Surrogate-model predictions

α-quartz SiO2, Ga atom occupying a Si site paired with substitutional Sn on the Si sublattice
functional: ML-predicted HSE06
remark: shallow levels aren't counted
ε(0/-1) referenced to the valence band edge: 1.58 eV

monoclinic HfO2 (P21/c), H at an interstitial site adjacent to Na occupying one Hf site
functional: ML-estimated HSE06
remark: shallow levels aren't counted
position of the -2/-4 level above the VBM: 4.88 eV

rhombohedral LaAlO3, Fe on the Al sublattice and Se occupying one O site side by side
functional: estimated HSE06
remark: shallow levels aren't counted
ε(+2/+1) − E_V: 1.4 eV

bixbyite Y2O3, Ge_Y-Sn_Y pair
functional: ML-HSE06
remark: shallow levels aren't counted
ε(+2/0) referenced to the valence band edge: 3.46 eV

c-Si, Ti on Si's site next to Zn on Si's site
functional: ML-estimated HSE06
remark: shallow levels aren't counted
location of ε(-1/-2) above the valence band edge: 0.91 eV

hexagonal La2O3, complex of carbon in place of one oxygen atom and rhenium on the lanthanum site
functional: estimated HSE06
remark: shallow levels aren't counted
-2/-3 level, VBM-referenced: 4.96 eV

2H-AlN, Na_Al substitutional defect adjacent to one Ti atom in place of a host Al atom
functional: ML-HSE06
remark: shallow levels aren't counted
thermodynamic -1/-2 level above the valence band: 4.72 eV

MgO, complex formed by Ti substituting for Mg and an interstitial vanadium atom
functional: ML-predicted HSE06
remark: shallow levels aren't counted
double donor level (+/2+) above E_v: 4.18 eV

sapphire (Al2O3), I on O's site next to Zn on Al's site
functional: ML-predicted HSE06
remark: shallow levels aren't counted
ε(+3/+2) referenced to the valence band edge: 0.46 eV

antiferrodistortive SrTiO3, nearest-neighbor pair of a nitrogen atom at an interstitial site and an Y_Sr substitution
functional: estimated HSE06
remark: shallow levels aren't counted
+4/+3 thermodynamic level (from VBM): 0.78 eV

Si2N2O (Cmc21), complex of substitutional Cd on the Si sublattice and a Ti atom occupying a Si site
functional: estimated HSE06
remark: shallow levels aren't counted
position of the +1/0 level above the VBM: 0.19 eV

4H-SiC (P63mc), complex of a Ni_C substitution and an extra, interstitial Cr atom
functional: ML-HSE06
remark: shallow levels aren't counted
transition level above valence band (0/-1): 2.61 eV